Learned estimates of DFT results for materials that may not exist (not first-principles results):

Calculations on glassy Hf34.4Mg3.2Al2O31.4N29 with ML-r2SCAN (remark: a learned potential made the glass) yield a static dielectric constant of 23.4.

With ML-r2SCAN+rVV10, we obtain for glassy germanium-arsenic (35 at.% Ge and 65 at.% As) (remark: a learned potential made the glass) a density of 4.98 g/cm³.

Calculations on the (110) surface of KSr3Pt(AsO4)3 (space group No. 15) with ML-r2SCAN yield a surface energy of 0.60 J/m2.

Calculations on the (10-11) surface of Ba3SbN (space group No. 194) (from the bulk band edges) with ML-HSE06 yield an ionization energy of 2.47 eV.

With ML-optB86b-vdW, we obtain for BaNd4Se6 (space group No. 164) a formation energy of -2.02 eV/atom.

Calculations on glassy germanium-arsenic-selenium (36 at.% Ge, 12 at.% As and 52 at.% Se) with ML-r2SCAN+rVV10 (remark: a learned potential made the glass) yield a density of 4.53 g/cm³.

Calculations on monoclinic HfSe3 (001) deposited on tetragonal CuGaSe2 (110) with ML-r2SCAN+rVV10 with HSE06 band edges yield a valence offset (film less substrate) of -0.23 eV.

Calculations on the (001) surface of Zr2NbAl (space group No. 63) with ML-r2SCAN yield a surface energy of 1.95 J/m2.

With ML-r2SCAN+rVV10, we obtain for Rh (001) bonded to ζ-Fe2N-type Mo2C (101) (remark: this method failed a lab check) a work of separation of 4.77 J/m².

With ML-r2SCAN, we obtain for Ca3Co2 (space group No. 191) a bulk modulus of 32.4 GPa.

With ML-r2SCAN+rVV10 with HSE06 band edges, we obtain for InSe (0001) (P63/mmc) deposited on hexagonal WSe2 (0001) a valence offset (film less substrate) of -0.56 eV.

With ML-r2SCAN, we obtain for InAlAs2 (001) contacted by Ni3Ge an interface energy of 1.07 J/m².

With ML-r2SCAN+U, we obtain for perovskite GdCrO3 a bulk modulus of 201 GPa.

With ML-r2SCAN, we obtain for Mo and Cr on each other's sites in V4Mo3Cr2 (space group C2/m) (charge: 0) an energy to exchange two nearby atoms of -0.07 eV.

With ML-r2SCAN+D3, we obtain for glassy arsenic-selenium (66 at.% As and 34 at.% Se) (remark: a learned potential made the glass) a predicted gap without tail states of 1.47 eV.

Calculations on glassy silicon-arsenic-selenium-sulfur (32 at.% Si, 43 at.% As, 18 at.% Se and 7 at.% S) with ML-r2SCAN with HSE06's shift (remark: a learned potential made the glass; this method failed a lab check) yield a predicted Tauc gap of 1.49 eV.

With ML-r2SCAN+rVV10, we obtain for Ho3AsTe2 (space group No. 12) a bulk modulus of 75 GPa.

Calculations on a face-centered cubic Pb (100) contact to hexagonal Al5C3N (0001) with ML-r2SCAN+rVV10 with HSE06 band edges (remark: this method failed a lab check) yield an electron barrier of 0.81 eV.

With ML-r2SCAN with hybrid band edges, we obtain for amorphous Hf0.5Sc0.5O1.5N0.17 on Si (remark: a learned potential made the glass; this method failed a lab check) an electron barrier of 1.35 eV.

With ML-r2SCAN+rVV10, we obtain for KLi2H3O3 (space group No. 6) a bulk modulus of 38.8 GPa.

Calculations on a film of amorphous Hf0.5Y0.5S1.5N0.17 on 4H-SiC with ML-r2SCAN with hybrid band edges (remark: a learned potential made the glass; this method failed a lab check) yield an electron barrier of 0.08 eV.

Calculations on the (110) surface of ZnPt2Ge (space group No. 225) with ML-r2SCAN yield a surface energy of 0.68 J/m2.

Calculations on the (0001) surface of Pd6S (space group No. 163) with an ML model of the study of adsorption in HSE06+D4 (starting from r2SCAN's structures) yield an adsorption energy of H by HSE06+D4 of -0.98 eV.

Calculations on CdTe (001) contacted by NbCr2 with ML-r2SCAN with HSE06 band edges (remark: this method failed a lab check) yield an electron barrier of 0.43 eV.

Calculations on glassy Sn-Zn-Ga-O (cation ratio Sn:Zn:Ga = 64:22:14) with ML-r2SCAN (remark: a learned potential made the glass) yield a static dielectric constant of 14.3.

With ML-r2SCAN+rVV10, we obtain for CsY2AgS4 (space group No. 63) a bulk modulus of 57 GPa.

With ML-r2SCAN+rVV10, we obtain for glassy Ga-Zn-O (cation ratio Ga:Zn = 58:42) (remark: a learned potential made the glass) a formation energy of -1.84 eV/atom.

With ML-r2SCAN, we obtain for Cs2Sr2(CO3)3 (space group No. 199) a predicted band gap of 5.38 eV.

Calculations on amorphous Ge27Te35Se38 with ML-r2SCAN+rVV10 (remark: a learned potential made the glass) yield a density of 4.78 g/cm³.

With ML-r2SCAN, we obtain for the (10-1) surface of LiMgAl7P8 (space group No. 4) (from the bulk band edges) an ionization energy of 5.76 eV.

Calculations on LaMnSbO6 (space group No. 33) with ML-r2SCAN yield a mean electron effective mass of 2.45 m_e.

With ML-r2SCAN, we obtain for the Cd3Y/amorphous SiO2 interface (remark: a learned potential made the glass; this method failed a lab check) an effective work function of 3.61 eV.